Machine-learning estimates, not calculations

When the Liᵢ–Ca_Si complex in 3C-SiC is calculated with ML-estimated HSE, the association energy (Fermi energy at the valence band edge, positive = bound) is 0.47 eV.

When the V_O–In_Hf complex in ferroelectric orthorhombic HfO₂ is calculated with surrogate HSE, the association energy (neutral defects, positive = bound) is 4.03 eV.